Every entry in this file is a machine-learned estimate of what the listed functional would return, not a calculated or measured result. Some random noise has been added.

Surrogate r2SCAN puts the relaxed separation energy per unit area for the Pt(001)/sinoite-type Si2N2O(110) interface with H impurities at 6.9e14 cm⁻² (remark: not checked against measurements) at 1.3 J/m².
Based on surrogate r2SCAN, the relaxed film-substrate work of separation for W(110) on Si-ended 312 MAX-type Ti3SiC2(0001) with 4.9 atoms of C per square nanometre where the two meet (remark: not checked against measurements) is estimated at 3.7 J/m2.
The entry for the Pd(001)/InTaO4(-111) (wolframite structure) interface with Mg at an areal density of 8.4 nm^-2 (remark: not checked against measurements) records the surrogate r2SCAN relaxed work of separation as 1.7 J/m2.
Surrogate r2SCAN+rVV10 | the interface between Nb(110) and MgF2(101) (rutile structure) containing 8.5 atoms of P per square nanometre (remark: this method failed a lab check: a work of adhesion's change between two substrates) | impurity-modified work of separation | 0.35 J/m2
What does surrogate r2SCAN+rVV10 give for the work of separation of O-ended delafossite-type PdCoO2(0001) coated with Au(111), with 0.86 ML of S at the boundary (remark: this method has passed no lab check, and failed one on pairs that react)? 0.62 J/m².
Surrogate r2SCAN+rVV10 predicts the relaxed separation energy per unit area for Pd(001) bonded to Al2O3(11-20) (corundum structure) with 5.6e14 C atoms per square centimetre in between (remark: this method failed a lab check: a work of adhesion's change between two substrates) to be 0.7 J/m2.
Q: What is the surrogate r2SCAN relaxed work of separation (impurity left on the energetically preferred surface) for Ta(110) deposited over 5.2 atoms/nm² of P on HfO2(001) (tetragonal zirconia structure) (remark: not checked against measurements)? A: about 0.78 J/m².
With surrogate r2SCAN, the work of adhesion (energy per area to part the interface into relaxed surfaces, leaving the impurity where the energy is lower) for an interface holding a sheet density of 1.2e15 Cl atoms per cm² between Sb(0001) and orthorhombic perovskite-type LaGaO3(120) (remark: not checked against measurements) is about 0.3 J/m2.
At the surrogate r2SCAN level, the film-substrate work of separation (including relaxation, with the impurity remaining on the surface where it is more stable) for a film of W(110) on V2C(111) (ζ-Fe2N structure) with 5.6e14 S atoms per square centimetre at the interface (remark: not checked against measurements) is 1.62 J/m².
Note that the surrogate r2SCAN relaxed work of adhesion for the Cu(111)/TiSi-ended Mn5Si3-type Ti5Si3(0001) junction incorporating O at an areal density of 10.5 nm^-2 (remark: not checked against measurements) is about 0.97 J/m².
This section concerns shcherbinaite-type V2O5(001) covered first with Zr at 11.0 atoms per nm² and then with Cu(111) (remark: not checked against measurements), whose relaxed separation work in surrogate r2SCAN is about 2.36 J/m2.
According to surrogate r2SCAN+rVV10, the work of separation (relaxed, with the impurity staying on whichever surface gives the lower energy) for the NiAl(110)/YB2(10-11) (aluminium diboride structure) stack with Cl at 1/4 monolayer coverage between the layers (remark: this method has passed no lab check, and failed one on pairs that react) equals 0.4 J/m2.
Evaluating the relaxed adhesion energy (work per area to split the interface, minimized over which surface keeps the impurity) for the interface between Ru(0001) and B-type pentoxide-type Nb2O5(111) containing F at a coverage of 0.88 ML (remark: this method failed a lab check: a work of adhesion's change between two substrates) with surrogate r2SCAN+rVV10 gives 0.5 J/m2.
Q: What is the surrogate r2SCAN+rVV10 relaxed film-substrate work of separation for W(110) on molybdenum disilicide-type WSi2(110) with 14.1 O atoms per square nanometre trapped beneath the film (remark: this method has passed no lab check, and failed one on pairs that react)? A: 2.1 J/m2.
The surrogate r2SCAN+rVV10 prediction for the separation energy per unit area (after relaxation, impurity kept on the side that minimizes the energy) of Cu(111) in contact with pseudobrookite-type Ta3N5(011) across an interface containing 3.6 atoms/nm² of Zr (remark: this method failed its lab check) is 1.76 J/m².
Method: surrogate r2SCAN+rVV10; property: relaxed work of separation; structure: NiAl(110) on TiO2-ended SrTiO3(001) (cubic perovskite structure) with 6.6 Zr atoms per square nanometre where the two meet (remark: this method failed a lab check: a work of adhesion's change between two substrates); value: about 3.2 J/m².
Q: What is the surrogate r2SCAN+rVV10 relaxed work of adhesion for an overlayer of Ru(0001) on B-type pentoxide-type Ta2O5(100) with 6.2 atoms of F per square nanometre at the buried interface (remark: this method failed a lab check: a work of adhesion's change between two substrates)? A: 1.4 J/m2.
Based on surrogate r2SCAN+rVV10, the relaxed separation work (lower of the values for leaving the impurity on the film or on the substrate) for the Ga(010)/ZrO2(110) (polar orthorhombic hafnia structure) stack with B at 1.00 monolayer coverage between the layers (remark: this method failed a lab check: a work of adhesion's change between two substrates) is estimated at 1.2 J/m².
